Values estimated by a neural network (not calculations).

With ML-DFT (r2SCAN), we obtain for a neutral Ba vacancy in Ba3Si2Sc6O16 (P-1) (Ba-rich) a formation energy of 9.0 eV. Calculations on a neutral vacant Li site (Va_Li) in LiAg6Cd (C2/m) (Li-rich) with ML-DFT (r2SCAN) yield a formation energy of 1.3 eV. With ML-r2SCAN+rVV10, we obtain for a neutral Te vacancy in Ca6IrTe2 (P-62m) (Te-rich) a formation energy of 4.3 eV. Calculations on a neutral vacant Pt site (Va_Pt) in YScNiPt (F-43m) (Pt-rich) with ML-DFT (r2SCAN) yield a formation energy of 2.6 eV. With ML-DFT (r2SCAN), we obtain for a neutral vacant Pd site (Va_Pd) in Y3Pd2Al9 (Imm2) (Pd-rich) a formation energy of 2.8 eV. With ML-DFT (r2SCAN), we obtain for a neutral vacant Er site (Va_Er) in erbium orthoborate (R-3c) (Er-rich) a formation energy of 15.6 eV. Calculations on a neutral vacant O site (Va_O) in HfSn11O24 (Pmmm) (O-rich) with ML-r2SCAN+rVV10 yield a formation energy of 4.5 eV. Calculations on a neutral vacant Zn site (Va_Zn) in NaZnAs (Pnma) (Zn-rich) with ML-DFT (r2SCAN) yield a formation energy of 1.2 eV. Calculations on a neutral vacant Ge site (Va_Ge) in ordered HfGe0.5Si0.5 (P2_1/m) (Ge-rich) with ML-DFT (r2SCAN) yield a formation energy of 2.4 eV. Calculations on a neutral vacant Ba site (Va_Ba) in BaAgGe3 (I4mm) (Ba-rich) with ML-r2SCAN+rVV10 yield a formation energy of 3.8 eV. Calculations on a neutral vacant S site (Va_S) in K2LiPaS4 (P2/m) (S-rich) with ML-r2SCAN+rVV10 yield a formation energy of 3.8 eV. With ML-r2SCAN+rVV10, we obtain for a neutral Te vacancy in Na7In16Cu7Te28S3 (P-1) (Te-rich) a formation energy of 1.7 eV. Calculations on a neutral vacant W site (Va_W) in WTc2Ir5 (Amm2) (W-rich) with ML-DFT (r2SCAN) yield a formation energy of 3.1 eV. With ML-DFT (r2SCAN), we obtain for a neutral vacant Cu site (Va_Cu) in CaCu4Ni8 (I4/mmm) (Cu-rich) a formation energy of 1.3 eV. With ML-r2SCAN+U, we obtain for a neutral vacant O site (Va_O) in LiSi2BO6 (I-42d) (O-rich) a formation energy of 5.9 eV. With ML-DFT (r2SCAN), we obtain for a neutral In vacancy in BaCoIn4 (Pmma) (In-rich) a formation energy of 1.1 eV.